A fitted model's guesses for real and hypothetical materials (not first-principles results)

film of Al(111) on SrF2(110) by ML-r²SCAN+rVV10 => shortest interfacial contact distance 1.90 Å
film of MoB2(10-11) on AuSn4(110) by ML-r²SCAN+rVV10 => shortest interfacial contact distance 2.36 Å
film of NbAs(103) on Ti(10-11) by ML-r²SCAN+rVV10 => shortest interfacial contact distance 2.45 Å
film of LiI(100) on TiO2(100) (P42/mnm) by ML-r²SCAN+rVV10 => shortest interfacial contact distance 1.94 Å
P6/mmm NdGa2(10-12) on Pm-3m NdHg(110), fit 4 by ML-r²SCAN+rVV10 => shortest interfacial contact distance 2.84 Å
film of FeAl3Si2(001) on HfSe3(101), fit 2 by ML-r²SCAN+rVV10 => shortest interfacial contact distance 2.34 Å
film of Cu2HgSiTe4(110) on CoCr2O4(111) by ML-r²SCAN+rVV10 => shortest interfacial contact distance 1.90 Å
P63/mmc Ti2AlC(0001) on Pnnm CaCl2(100) by ML-r²SCAN+rVV10 => shortest interfacial contact distance 2.44 Å
film of HoHg(100) on ScAlN2(010) [wurtzite (10-10)], fit 2 by ML-r²SCAN+rVV10 => shortest interfacial contact distance 2.26 Å
film of As(0001) on ZnSiN2(010) by ML-r²SCAN+rVV10 => shortest interfacial contact distance 2.07 Å
film of WSe2(0001) on Ba2CdP2(001) (I4/mmm) by ML-r²SCAN+rVV10 => shortest interfacial contact distance 3.41 Å
film of RbCaF3(100) on rhombohedral Al2O3(01-12) by ML-r²SCAN+rVV10 => shortest interfacial contact distance 1.86 Å